According to ML-r2SCAN+rVV10, Fr$_2$Rb$_2$CaTl$_2$Cl$_{12}$ [I-4] has a mean electron effective mass of 0.9 m_e. According to ML-r²SCAN, sodium lithium hydride (Na$_3$LiH$_4$) [Cmmm] has a mean electron effective mass of 0.5 m_e. At the ML-r²SCAN level, titanium rhenium oxide (Ti$_2$ReO$_6$) [P2$_1$/c] shows a mean electron effective mass of 1.8 m_e. At the ML-r2SCAN+rVV10 level, Li$_2$SnSe$_3$·7H$_2$O [P-1] shows a mean electron effective mass of 0.6 m_e. According to ML-r²SCAN, Mg3MoN4 [P-1] has a mean electron effective mass of 1.5 m_e. At the ML-r2SCAN+rVV10 level, Nb$_3$BrI$_7$ [Cm] shows a mean electron effective mass of 4 m_e. According to ML-r2SCAN+U, strontium actinium cobalt oxide (Sr$_3$AcCo$_4$O$_{12}$) [Pm] has a mean electron effective mass of 22 m_e. At the ML-r2SCAN+rVV10 level, LiBrCl [P-1] shows a mean electron effective mass of 0.9 m_e.